Neither calculated nor measured, every value below is a machine-learned model's estimate of what the named method would find. Some random noise has been added.

The predicted association energy (energy released on pairing, with all species neutral) for the nearest-neighbour pair of a single Hf interstitial and one O atom in place of a host As atom in GaAs (F-43m), using ML-estimated HSE06, is 1.6 eV.
According to ML-estimated HSE06, the neutral-pair binding energy for Sb occupying one O site immediately neighbouring one Sc atom in an interstitial position in ZnO equals 1.9 eV.
When Te occupying one C site adjacent to Ni on the Si sublattice in SiC (F-43m) is treated with ML-estimated HSE06, the defect-pair binding energy (all species neutral, positive for attraction) is 3.6 eV.
The table lists the ML-estimated HSE06 association energy (energy released on pairing, with all species neutral) for a single O interstitial in the first coordination shell of an interstitial H atom in MgO (Fm-3m) as 5.3 eV.
The entry for MgO (Fm-3m) with a single vanadium atom replacing Mg sitting right next to one Ti atom in an interstitial position records the ML-estimated HSE06 neutral-state binding energy as 4.6 eV.
ML-estimated HSE06 neutral-state binding energy for F at an interstitial site and interstitial Pd on neighbouring sites in WSe2 (P63/mmc): 1.0 eV.
In the ML-estimated HSE06 description of the product of an extra Au atom on the monolayer falling into the Mo monovacancy in monolayer MoSe2, the pair stabilization energy (energy saved by combining two neutral defects into a neutral complex) is about 3.0 eV.
Property: binding energy (cost of moving the two defects far apart, all species neutral); system: substitutional Sr on the Al site in the first coordination shell of a single S interstitial in wurtzite AlN; ML-estimated HSE06 value: 1.0 eV.
We report the ML-estimated HSE06 defect-pair binding energy for the Mo interstitial immediately neighbouring interstitial B in GaN (remark: all defects neutral) as 1.8 eV.
The short answer is that the ML-estimated HSE06 neutral-pair binding energy (positive when the pair is more stable than its separate neutral parts) for the C_i defect in the first coordination shell of the Li_Si substitutional defect in SiC (P63mc) is about 3.7 eV.
